Machine-learning estimates, not calculations

| compound | theory | remark | W_sep [J m-2] |
|---|---|---|---|
| I4/mcm Ta2Si(101) on Pmn21 Cu3PSe4(010) | ML-r2SCAN+rVV10 | this method failed a lab check: work of separation | 2.7 |
| Tl2PtCl6(111)/MgV2O6(10-1) | ML-r2SCAN+rVV10 | - | 0.3 |
| I41/amd Mg2NF(001) on Pm-3m Ca3PN(100) | ML-r2SCAN+rVV10 | - | 0.8 |
| Ta5B6(010)/NdTe(100) | ML-r2SCAN+rVV10 | - | 2.4 |
| NbAu2(11-20)/SrTiO3(100) | ML-r2SCAN+rVV10 | this method failed a lab check: work of separation | 2.1 |
| I4/mmm In(101) on R-3m RbErO2(10-14) | ML-r2SCAN+rVV10 | this method failed a lab check: work of separation | 0.7 |
| Au(110)/TiAlN2(001) [rock salt (100)] | ML-r2SCAN+rVV10 | - | 2.1 |
| LaRh(001)/CaZnF4(001) | ML-r2SCAN+rVV10 | this method failed a lab check: work of separation | 1.6 |
| Pd2Si(0001)/Ru(10-10) | ML-r2SCAN+rVV10 | - | 4.1 |
| TiAl(101) on MoO3(100) (molybdite structure) | ML-r2SCAN+rVV10 | this method failed a lab check: a work of adhesion's change between two substrates | 3.4 |
| P21/m NbSe3(001) on Ama2 Sr2SnS4(100) | ML-r2SCAN+rVV10 | this method failed a lab check: work of separation | 0.4 |
| PdCoO2(01-12)/Lu(10-11) | ML-r2SCAN+rVV10 | - | 4.4 |
| fcc Co(100)/YSi(010) | ML-r2SCAN+rVV10 | - | 2.7 |
| TbMg(110)/W2B(001) | ML-r2SCAN+rVV10 | - | 3.5 |
| ZrH2(112)/Tb2O2Te(103) | ML-r2SCAN+rVV10 | this method failed a lab check: work of separation | 1.5 |
| MgAg(110)/Pt(100) | ML-r2SCAN+rVV10 | - | 4.2 |